Estimated by a model fitted to DFT

{"formula": "HfO2", "sg": "P21/c", "case": "Au migration by the interstitial mechanism, monoclinic, charge +1", "xc": "surrogate DFT (r2SCAN)", "migration barrier [eV]": 2.14}
{"formula": "ZnTe (zinc telluride)", "case": "vacancy-mediated gallium diffusion on the tellurium sublattice, q = -1", "xc": "ML-predicted hybrid DFT (HSE06)", "migration barrier [eV]": 1.9}
{"formula": "GeO2", "sg": "P42/mnm", "case": "vanadium migration by the interstitial mechanism, rutile, charge +1", "xc": "surrogate DFT (r2SCAN)", "migration barrier [eV]": 0.92}
{"formula": "rhombohedral YOF", "case": "vacancy-mediated strontium diffusion on the yttrium sublattice, q = -4", "xc": "ML-predicted DFT (r2SCAN)", "migration barrier [eV]": 2.9}
{"formula": "La2O3", "sg": "P-3m1", "case": "Pd migration by the interstitial mechanism, hexagonal, charge +4", "xc": "estimated DFT (r2SCAN)", "migration barrier [eV]": 1.88}
{"formula": "C", "sg": "Fd-3m", "case": "Fe migration by the interstitial mechanism, diamond-cubic, charge +2", "xc": "ML-predicted DFT (r2SCAN)", "migration barrier [eV]": 2.2}
{"formula": "monoclinic ZrO₂", "case": "Teᵢ migration, q = +6", "xc": "ML-estimated DFT (r2SCAN)", "migration barrier [eV]": 2.62}
{"formula": "ordered ferroelectric Hf₀.₅Zr₀.₅O₂", "case": "Mnᵢ migration, q = +3", "xc": "estimated DFT (r2SCAN)", "migration barrier [eV]": 2.04}
{"formula": "orthorhombic NiSi", "case": "vacancy-mediated bromine diffusion on the nickel sublattice", "xc": "estimated DFT (r2SCAN)", "migration barrier [eV]": 2.19}
{"formula": "ordered zinc-blende Si₀.₅Ge₀.₅", "case": "Feᵢ migration, q = +3", "xc": "ML-DFT (r2SCAN)", "migration barrier [eV]": 0.89}
{"formula": "ZnSe (zinc selenide)", "case": "vacancy-mediated germanium diffusion on the zinc sublattice, q = 0", "xc": "ML-predicted DFT (r2SCAN)", "migration barrier [eV]": 1.76}
{"formula": "Ni", "case": "vacancy-mediated fluorine diffusion on the nickel sublattice", "xc": "ML-predicted DFT (r2SCAN)", "migration barrier [eV]": 0.98}